Compound  Symmetry  Case  Method  Electron work function [eV]
Al2BiSrZr5(100)  P4/nmm  -  ML-r2SCAN  3.48
Co4In9Zr11(010)  Cmmm  -  ML-r2SCAN  4.08
FeIn(0001)  P6/mmm  -  ML-r2SCAN  4.43
La4PtS7(40-1)  C2/m  -  ML-r2SCAN+rVV10  4.91
Ti6WCo5  Immm  (102) surface  ML-r2SCAN  3.77
GaSn3Ti5(0001)  P6_3/mcm  -  ML-PBEsol  3.75
BaCa3Pd  I4mm  (001) surface  ML-r2SCAN+rVV10  2.61
Ir3Ni(110)  P4/mmm  -  ML-r2SCAN  5.12
GaGe2Sc2(201)  P4/mbm  -  ML-r2SCAN  4.13
NNb7(02-21)  R-3  -  ML-r2SCAN  3.84
LaSiTi(101)  P4/nmm  -  ML-PBEsol  3.09
AlIrTi2(100)  Pmma  -  ML-PBEsol  4.36
CrFe10V12Zn(123)  Immm  -  ML-r2SCAN  4.51
NNb2Ni2Pr(113)  P4/mmm  -  ML-r2SCAN  3.50
Ca6OP3(110)  Cmc2_1  -  ML-r2SCAN  2.56
Fe2Ni12P8Zr7(001)  I4/mmm  -  ML-r2SCAN  3.63
Ca2Fe3B5  Ibam  (120) surface  ML-r2SCAN  3.44
O33Ru13(20-1)  C2  -  ML-r2SCAN  6.34
HfPt2  Pnnm  (321) surface  ML-r2SCAN  4.52
Nb12O20Ta7(11-22)  P-6m2  -  ML-PBEsol  3.82
calcium metal (Ca)  P6_3/mmc  (21-30) slab  ML-r2SCAN+rVV10  2.86
CuO5Pb3(0001)  R3m  -  ML-r2SCAN  4.90
HfMg2Pd8(010)  C2/m  -  ML-r2SCAN  4.36
Ir5La2Zn5(221)  Cmmm  -  ML-r2SCAN  3.94